## non-crystalline tantalum zirconium niobium silicon oxide (Ta0.4Zr0.28Nb0.16Si0.16O2.28)
ML-r2SCAN with HSE06's shift results
remark: a learned potential made the glass; this method failed a lab check
predicted Tauc-plot optical bandgap: 4.6 eV

## Pb15YTe16 (Im-3m), (211) surface
ML-DFT-r2SCAN results
surface energy per unit area: 0.3 J/m²

## body-centered cubic tantalum metal, dilute Hf dopant
ML-DFT-r2SCAN results
heat of solution with respect to the pure elemental solute: 0.5 eV

## MgRhBi (Cmcm, No. 63), neutral vacant bismuth site (Va_Bi), Bi-rich
ML-DFT-r2SCAN results
defect formation enthalpy ΔH_f: 1.7 eV

## NiCu5Zn2 (P4/mmm)
ML-DFT-r2SCAN results
E_form: -0.1 eV per atom

## Ta0.6Zr0.4O2.3/ML WS2 insulator-semiconductor interface
ML-r2SCAN with hybrid band edges results
remark: a learned potential made the glass; this method failed a lab check
electron injection barrier: 0.9 eV

## Ru3In/Al2O3 gate stack
ML-DFT-r2SCAN results
remark: a learned potential made the glass; this method failed a lab check
Φ_m,eff: 4.2 eV

## non-crystalline Zr-Ba-Ti-O (cation ratio Zr:Ba:Ti = 82:11:7)
ML-r2SCAN with HSE06's shift results
remark: a learned potential made the glass; this method failed a lab check
predicted Tauc-plot optical bandgap: 4.8 eV